Machine-learning estimates, not calculations

compound; space group; case; functional; remark; result
LiTaO3; R3c; Ge migration by the interstitial mechanism, rhombohedral, charge +4; surrogate DFT-HSE06; -; migration barrier 2.49 eV
Al2O3; R-3c; Se migration by the vacancy mechanism, corundum, on O's site, paired with a vacancy of O, charge -2; ML-DFT-r2SCAN; -; migration barrier 5.13 eV
monoclinic HfO2; P21/c; I on O's site next to Lu on Hf's site; ML-predicted DFT-HSE06; -; binding energy Eb (energy cost of separating the pair) for I_O• + Lu_Hf′ ⇌ (I_O-Lu_Hf)× 0.57 eV
silicon; Fd-3m, #227; Si-vacancy-assisted migration of Si-site Mg, diamond-cubic, -1 charge state; ML-estimated DFT-r2SCAN; -; migration barrier 2.01 eV
wurtzite AlN; P63mc; Ga on Al's site next to Sn on Al's site; estimated DFT-HSE06; -; binding energy Eb (energy cost of separating the pair) for Ga_Al× + Sn_Al′ ⇌ (Ga_Al-Sn_Al)′ 0.06 eV
zinc-blende SiGe; F-43m; C on Ge's site next to C on Ge's site, an ordered alloy; ML-DFT-HSE06; -; binding energy Eb (energy cost of separating the pair) for Fermi level at the conduction band minimum -0.45 eV
low quartz (silica); -; Li-C pair (Li_i–C_O); ML-predicted DFT-HSE06; -; binding energy Eb (energy cost of separating the pair) for Fermi level at the conduction band minimum 1.07 eV
bixbyite indium oxide; -; Ta-F pair (Ta_In–F_O); ML-DFT-HSE06; -; binding energy Eb (energy cost of separating the pair) for F_O• + Ta_In•• ⇌ (F_O-Ta_In)••• -0.84 eV
β-gallium oxide; -; Nb-Fe pair (Nb_Ga–Fe_Ga); surrogate DFT-HSE06; -; binding energy Eb (energy cost of separating the pair) for Fe_Ga× + Nb_Ga× ⇌ (Fe_Ga-Nb_Ga)× 0.37 eV
silicon carbide; P63mc, #186; Si-vacancy-assisted migration of Si-site K, 4H, +1 charge state; ML-estimated DFT-HSE06; -; migration barrier 5.02 eV
germanium-I; -; O-Bi pair (O_i–Bi_Ge); ML-estimated DFT-HSE06; -; binding energy Eb (energy cost of separating the pair) for Bi_Ge• + O_i× ⇌ (Bi_Ge-O_i)• 0.01 eV
hafnium silicate; I41/amd, #141; Ge_i diffusion, zircon-type, +2 charge state; ML-DFT-r2SCAN; -; migration barrier 0.78 eV
anatase (titanium dioxide); -; Fe-Cr pair (Fe_i–Cr_i); surrogate DFT-HSE06; shallow levels aren't counted; (7+/6+) defect level below the bottom of the conduction band 2.68 eV
wurtzite zinc oxide; -; Sr-Ag pair (Sr_Zn–Ag_Zn); estimated DFT-HSE06; -; binding energy Eb (energy cost of separating the pair) for Ag_Zn× + Sr_Zn× ⇌ (Ag_Zn-Sr_Zn)× 0.1 eV
cubic indium phosphide; F-43m, #216; Ga-B pair (Ga_P–B_In); estimated DFT-HSE06; shallow levels aren't counted; (1−/2−) defect level above the top of the valence band 1.25 eV
h-boron nitride; P63/mmc, #194; Mo-C pair (Mo_B–C_B); surrogate DFT-HSE06; -; binding energy Eb (energy cost of separating the pair) for C_B• + Mo_B•• ⇌ (C_B-Mo_B)••• -1.48 eV
ordered Hf0.5Zr0.5O2; Pc, #7; vacancy-Cd pair (v_Hf–Cd_Zr), atomically ordered alloy; surrogate DFT-HSE06; -; binding energy Eb (energy cost of separating the pair) for Cd_Zr′′ + v_Hf′ ⇌ (Cd_Zr-v_Hf)′′′ 0.23 eV
tetragonal strontium titanate; -; Cu-N pair (Cu_i–N_O); surrogate DFT-HSE06; -; binding energy Eb (energy cost of separating the pair) for N_O••• + Cu_i•• ⇌ (N_O-Cu_i)••••• 0.03 eV
C; Fd-3m; Mg on C's site next to interstitial Cu; ML-DFT-HSE06; -; binding energy Eb (energy cost of separating the pair) for neutral pair from neutral constituents 4.75 eV
hexagonal lanthanum oxide; P-3m1, #164; F-Lu pair (F_i–Lu_La); ML-DFT-HSE06; shallow levels aren't counted; (0/1−) defect level above the top of the valence band 0.99 eV
zirconium silicate; I41/amd, #141; Sn-N pair (Sn_Zr–N_O); ML-predicted DFT-HSE06; shallow levels aren't counted; (5+/4+) defect level below the bottom of the conduction band 5.79 eV
wurtzite gallium nitride; P63mc, #186; Cl-Y pair (Cl_i–Y_Ga); ML-DFT-HSE06; -; binding energy Eb (energy cost of separating the pair) for Y_Ga× + Cl_i• ⇌ (Y_Ga-Cl_i)• 0.37 eV
zinc selenide; F-43m, #216; Ta_i diffusion, zinc-blende, +3 charge state; ML-predicted DFT-r2SCAN; -; migration barrier 1.34 eV
ZrO2; P21/c; Ge migration by the interstitial mechanism, monoclinic, charge -2; ML-DFT-r2SCAN; -; migration barrier 1.87 eV